Estimates for ideal, clean interfaces

Within ML-r2SCAN+rVV10, the interface between K(110) and IrO2(100) (remark: this method has passed no lab check, and failed one on pairs that react) is found to have a work of separation of 2.23 J/m^2.
TiGa3(001) [I4/mmm] grown on PbSe(100) [Fm-3m] was studied in ML-r2SCAN+rVV10 (remark: this method failed a lab check: work of separation), where its work of separation equals 1.39 J/m^2.
Within ML-r2SCAN+rVV10, FePd(001) [P4/mmm] grown on TiN(100) [Fm-3m] is found to have a work of separation of 3.6 J/m^2.
Within ML-r2SCAN+rVV10, Mg2PN3(100) [Cmc21] grown on Ba2MgWO6(100) [Fm-3m] is found to have a work of separation of 1.44 J/m^2.